Predictions of a model fitted to DFT for real and hypothetical materials (not simulated directly)

Calculations on tetragonal CaNiPdSi2 in I-4m2, #119 with ML-DFT (r2SCAN) yield a Poisson's ratio of 0.30.

Calculations on triclinic Mg16Ta7Co8WO48 in P1, #1 with ML-r²SCAN+U yield a Poisson's ratio of 0.28.

Calculations on cubic ScPt2Al in Fm-3m, #225 with ML-DFT (r2SCAN) yield a Poisson's ratio of 0.43.

Calculations on monoclinic InGa2P3 in Cc, #9 with ML-DFT (r2SCAN) yield a Poisson's ratio of 0.25.

Calculations on monoclinic ZnTiO(PO4) in Cc, #9 with ML-r²SCAN+U yield a Poisson's ratio of 0.31.

Calculations on trigonal Zr12Ca3Ga in P321, #150 with ML-DFT (r2SCAN) yield a Poisson's ratio of 0.29.

With ML-DFT (r2SCAN), we obtain for orthorhombic Nb3Ta2Ir in Cmmm, #65 a Poisson's ratio of 0.34.

With ML-DFT (r2SCAN), we obtain for tetragonal CaYNi4Si4 in P4mm, #99 a Poisson's ratio of 0.27.